CuRbSe₄Y₂ (space group Cmcm) / ML-DFT-r2SCAN / Debye temp. (from avg. phonon frequency) 246 K
CaZn2As2 (space group R-3c) / ML-DFT-r2SCAN / Debye temp. (from avg. phonon frequency) 285 K
Fr₄HgSb₂ (space group R3̄m) / ML-r2SCAN+rVV10 / Debye temp. (from avg. phonon frequency) 125 K
O₅P₂ (space group P4₁2₁2) / ML-DFT-r2SCAN / Debye temp. (from avg. phonon frequency) 1118 K
CsInSiO4 (space group Pna21) / ML-DFT-r2SCAN / Debye temp. (from avg. phonon frequency) 732 K
AlBi₂IO₄ (space group P4/mmm) / ML-DFT-r2SCAN / Debye temp. (from avg. phonon frequency) 556 K
Ga₇Rh₆ (space group R3̄m) / ML-DFT-r2SCAN / Debye temp. (from avg. phonon frequency) 304 K
G-phase Ge₇Ni₁₆Sc₆ / ML-DFT-r2SCAN / Debye temp. (from avg. phonon frequency) 361 K
AgHgInS₃ (space group Cm) / ML-r2SCAN+rVV10 / Debye temp. (from avg. phonon frequency) 313 K
Ba₃NaO₆Sb (space group R3̄c) / ML-DFT-r2SCAN / Debye temp. (from avg. phonon frequency) 512 K
Na₂O₅Ti₂ (space group Pnna) / ML-DFT-r2SCAN / Debye temp. (from avg. phonon frequency) 674 K
Cu₃NNi₃ (space group P4₂mc) / ML-DFT-r2SCAN / Debye temp. (from avg. phonon frequency) 456 K
Li2S (space group Fm-3m) / ML-DFT-r2SCAN / Debye temp. (from avg. phonon frequency) 572 K
InSe₃Si (space group C2/m) / ML-r2SCAN+rVV10 / Debye temp. (from avg. phonon frequency) 338 K
Bi3(TeO6)(BO3) (space group P63) / ML-DFT-r2SCAN / Debye temp. (from avg. phonon frequency) 728 K
AgS₂Tm (space group C2) / ML-DFT-r2SCAN / Debye temp. (from avg. phonon frequency) 297 K